Estimates, from a fitted model

For each compound: ML-estimated energy gap [electronvolts]; ML-estimated incompressibility [gigapascals]; ML-estimated T_m [K]; ML-estimated room-temperature thermal conductivity [W/(m K)]
Co2CuSeS2, 0.18, 96, 1211, 3.87
monoclinic C4.75Se0.25H7ONI2 [P21/c, No. 14], 1.8, 10.2, 472, 1.51
Cs2Be0.01Mg0.99Si3Se8, 2.9, 18.4, 954, 0.64
Cd0.23Mg0.77Te, 2.8, 39.1, 1332, 2.68
Ba0.8Sr2.2CuV2O9, 2.0, 81, 1708, 1.68
Al4Cd3Cs2S10, 3.6, 28.3, 1266, 0.89
Ag3Li2LuS3Se, 1.8, 57, 1258, 0.67
Ba4Pr6S10Se3, 2.5, 55, 1867, 1.24
NaAlS2, 4.3, 34.1, 1269, 3.18
BrCdHoO2, 3.9, 74, 1674, 2.88
Zr0.99Si0.01P2S7, 2.2, 16.9, 1001, 2.12
Al5LiSe12Sr4, 3.4, 34.6, 1276, 0.80
cubic Zn0.8Be0.2Se [F-43m, No. 216], 3.1, 70, 1636, 5.4
rhombohedral Cu6Ge6H12S24 [R-3, No. 148], 2.5, 31.9, 721, 2.16
CsAl0.17W1.83O6, 3.3, 76, 1312, 1.73
BaAgP0.6As0.4, 0.9, 52, 1382, 2.01
Zn1.52Cd1.48P2, 1.0, 68, 1165, 2.17
Ba0.96Sr0.04La2ZnO5, 4.7, 113, 1987, 1.81
monoclinic Rb0.7Cs0.3La2NbO6 [P21/c, No. 14], 4.2, 81, 2048, 1.32
HgCu0.08Mg3.92Se4O, 1.9, 55, 1375, 1.33
Fe6Ge6H12O24, 3.0, 72, 1016, 3.15
Ag3Ir0.85Fe0.15C6N6, 4.0, 25.7, 593, 1.64
B2N4Sr3, 3.5, 72, 1605, 3.28
Ba2Mg(As3N6)2, 3.3, 83, 1222, 5.00